Surrogate-model predictions

Pm-3m PrHg(110) on Fd-3m Si(110) by estimated r2SCAN+rVV10 (remark: this method failed a lab check: work of separation) -> separation work 2.45 J/m^2
I4/mmm HfH2(101) on I4/mcm W2B(001) by estimated r2SCAN+rVV10 -> separation work 4.12 J/m^2
Nb₃Ge(111) [Pm-3n] with a Sc₃InN(111) [Pm-3m] overlayer by estimated r2SCAN+rVV10 -> separation work 2.89 J/m^2
Ir(111) [Fm-3m] with a PtIn₂(111) [Fm-3m] overlayer by estimated r2SCAN+rVV10 -> separation work 3.07 J/m^2
Mo₂B(211) [I4/mcm] with a SrPd₅(0001) [P6/mmm] overlayer by estimated r2SCAN+rVV10 -> separation work 4.34 J/m^2
BaSiO₃(001) [P2₁2₁2₁] with a Tl(10-10) [P6₃/mmc] overlayer by estimated r2SCAN+rVV10 (remark: this method failed a lab check: work of separation) -> separation work 0.5 J/m^2
P-4m2 AlInP2(001) [zincblende (100)] on Pmna PdP2O6(010) by estimated r2SCAN+rVV10 -> separation work 0.65 J/m^2
ScSe(100) [Fm-3m] with a LaPt₂(111) [Fd-3m] overlayer by estimated r2SCAN+rVV10 -> separation work 1.46 J/m^2